Machine-learning estimates.

ML-r²SCAN gives Hf2TiNb4C5 (space group P3m1) a shear modulus of 145 GPa.
ML-r²SCAN+U gives Fe₂Mn₂₉O₃₂ (space group Cm, monoclinic) a shear modulus of 51 GPa.
ML-r²SCAN gives Zn₂WMg₃ (space group P4/mmm, tetragonal) a shear modulus of 41.9 GPa.
ML-r²SCAN+rVV10 gives Al2SnBr8 (space group C2/c) a shear modulus of 4.87 GPa.
ML-r²SCAN+rVV10 gives AlCd₂NaSe₄ (space group I4̄2m, tetragonal) a shear modulus of 12.0 GPa.
ML-r²SCAN+rVV10 gives MnSiS₃ (space group P2₁/c, monoclinic) a shear modulus of 18.1 GPa.
ML-r²SCAN gives GaLi₅SiSe₂ (space group P3̄m1, trigonal) a shear modulus of 29.6 GPa.
ML-r²SCAN+U predicts that MgScC₂O₆ (space group Pm, monoclinic) has a shear modulus of 47.1 GPa.
ML-r²SCAN+rVV10 gives YbPrSe₃ (space group Cmcm, orthorhombic) a shear modulus of 28.7 GPa.
ML-r²SCAN predicts that In₂Li₂Ge₃Te₁₀P₆ (space group I4̄2m, tetragonal) has a shear modulus of 11.2 GPa.
ML-r²SCAN+rVV10 gives C₁₀H₈MnN₆O₄S₂ (space group P1̄, triclinic) a shear modulus of 7.5 GPa.
ML-HSE gives Sc2WN4 (space group Fmm2) a shear modulus of 101 GPa.
ML-r²SCAN gives Li4Al3Hf3O12Cl (space group P-43n) a shear modulus of 33.8 GPa.
ML-r²SCAN gives La₄OCl₃ (space group Pm3̄m, cubic) a shear modulus of 26.4 GPa.
ML-r²SCAN predicts that Pb₂Pd₁₈CoTi (space group P6₃/mmc, hexagonal) has a shear modulus of 44.9 GPa.
ML-LDA predicts that Ag3Se4 (space group C2/m) has a shear modulus of 14.0 GPa.
ML-r²SCAN gives PdNiSrSb₂ (space group P4/nmm, tetragonal) a shear modulus of 30.0 GPa.
ML-r²SCAN predicts that MgSi2C2 (space group R-3m) has a shear modulus of 135 GPa.
ML-r²SCAN predicts that OsCaB₄ (space group Pbam, orthorhombic) has a shear modulus of 187 GPa.
ML-r²SCAN predicts that GaZn₃Y₂ (space group Cm, monoclinic) has a shear modulus of 53 GPa.
ML-r²SCAN predicts that IrMo₂₄Si₇ (space group Im3̄, cubic) has a shear modulus of 137 GPa.
ML-r²SCAN gives Ni4Pd5 (space group Immm) a shear modulus of 66 GPa.
ML-r²SCAN+rVV10 gives InCdAgSiP₂S₂ (space group P4̄2₁m, tetragonal) a shear modulus of 23.6 GPa.
ML-r²SCAN predicts that IrZnNbTaSr (space group Pmmm, orthorhombic) has a shear modulus of 40.4 GPa.